Surrogate-model predictions

[ML-estimated r²SCAN] 4H-SiC, interstitial vanadium diffusion, q = +3: migration barrier = 2.72 eV
[estimated r2SCAN] fluorite CaF2, Re_Ca–V_Ca complex in the 0 charge state: migration enthalpy = 2.82 eV
[estimated r2SCAN] GeO2 (space group P42/mnm), interstitial N atom in charge state 0, rutile: migration barrier = 1.26 eV
[ML-estimated r2SCAN] In2O3 (space group Ia-3), Ru migration by the interstitial mechanism, bixbyite, charge 0: rate-limiting migration barrier = 1.59 eV
[ML-predicted r2SCAN] CdTe, Au atom at an interstitial site in charge state -1, zinc-blende: migration barrier = 0.8 eV
[ML-HSE06] ZnTe (space group F-43m), Co atom at an interstitial site with charge +1, zinc-blende: long-range migration barrier = 0.47 eV
[ML-predicted r2SCAN] rutile SnO2, Ge on interstitial sites in the +2 charge state: diffusion barrier = 1 eV
[surrogate r2SCAN] TiO2 (space group I41/amd), F on the O site paired with a O vacancy, q = +1, anatase: migration barrier = 2.34 eV